amorphous Ge23Sb21Se56 by ML-HSE06 (remark: a learned potential made the glass) → predicted bandgap energy with band tails omitted 1.88 eV
ScGa3C3 [P63/mmc] by ML-HSE06 (remark: without LO-TO splitting) → highest phonon wavenumber at q = 0 (without LO–TO splitting) 812 cm⁻¹
Sr2GeO4 (strontium orthogermanate) [P2_1/c, #14], N-for-Ge substitution by ML-HSE06 (remark: further charges may be stable) → trap level Et − Ev (0/-1) 3.47 eV
MoKO3Cl [P2_1/m, #11] by ML-r²SCAN → high-frequency dielectric constant ε∞ (r2SCAN) 3.08